To the reader: each result here is what a machine-learned model estimates the named functional would give, not a calculation or measurement. Some random noise has been added.

Surrogate r2SCAN | an overlayer of Re(0001) on NbN(001) (rock salt structure) with 4.1 atoms of P per square nanometre at the buried interface (remark: not checked against measurements) | relaxed interfacial work of separation | 0.87 J/m2
For the neutral-state binding energy of interstitial Sc in the first coordination shell of an extra H atom between lattice sites in anatase TiO2, surrogate HSE06 yields 0.2 eV.
The predicted relaxed work of separation (cost per unit area of detaching the film, with the impurity on the more favourable face) for the Ag(111)-on-TaN(001) (rock salt structure) interface carrying 13.2 C atoms per square nanometre (remark: not checked against measurements), using surrogate r2SCAN, is about 0.88 J/m².
Density functional theory with surrogate r2SCAN+rVV10 puts the relaxed separation work (lower of the values for leaving the impurity on the film or on the substrate) for the Ni(111)-on-AlN(10-10) (wurtzite structure) interface carrying O at 0.21 monolayer coverage (remark: this method failed its lab check) at about 2.0 J/m².
Evaluating the relaxed separation work for Pb(111) in contact with B-ended VB2(0001) (aluminium diboride structure) across an interface containing an amount of Cl equivalent to 0.57 ML (remark: not checked against measurements) with surrogate r2SCAN gives 0.15 J/m2.
We consider a single Ta interstitial in the interfacial region of ScIr/Si(110) (remark: an idealized interface), for which the surrogate r2SCAN interface segregation energy (lowest-energy interface site minus semiconductor bulk site) is -1.69 eV.
As for a single Fe adatom immediately neighbouring substitutional Re on the Mo site in monolayer MoSe2, the complex binding energy (sum of the two neutral formation energies minus that of the neutral pair) with surrogate HSE06 comes out at 1.5 eV.
Estimated binding energy for the Ag interstitial and Nb at a site normally held by B on neighbouring sites in zinc-blende BAs (remark: all defects neutral) (surrogate HSE06): 3.3 eV.
For the Mo(110)/rock salt-type TaN(001) junction incorporating 1.4e15 atoms/cm² of B (remark: not checked against measurements), the surrogate r2SCAN separation energy per unit area (after relaxation, impurity kept on the side that minimizes the energy) is 2.6 J/m².
If you need the impurity-modified work of separation for RuAl(110) in contact with Hf-ended orthorhombic perovskite-type SrHfO3(101) across an interface containing S impurities at 8.3e14 cm⁻² (remark: this method failed a lab check: a work of adhesion's change between two substrates), surrogate r2SCAN+rVV10 gives about 0.6 J/m2.
When NiAl(110) on Ni2B(112) (CuAl2 structure) with 1.3e15 atoms/cm² of Cr trapped beneath the film (remark: not checked against measurements) is treated with surrogate r2SCAN, the relaxed film-substrate work of separation is 3.2 J/m2.
What does surrogate HSE06 give for the attachment energy (one extra neutral interstitial joining a neutral cluster, positive if bound) of the P2V cluster in Ge with a single Pt interstitial attached? about 4.30 eV.
